Estimated by a model fitted to DFT

Zr (0001) covered by ZrRh3 (110); estimated r2SCAN+rVV10; ideal work of separation (W_sep): 5.24 J/m^2
NbAs2 (20-1) covered by Mo5Ge3 (110); estimated r2SCAN+rVV10; ideal work of separation (W_sep): 2.82 J/m^2
SiC (100) (F-43m) covered by Mo (100); estimated r2SCAN+rVV10 (remark: this method failed a lab check: work of separation); ideal work of separation (W_sep): 5.38 J/m^2
ZnSiAs2 (110) covered by InGaSb2 (100) [zincblende (110)]; estimated r2SCAN+rVV10; ideal work of separation (W_sep): 0.74 J/m^2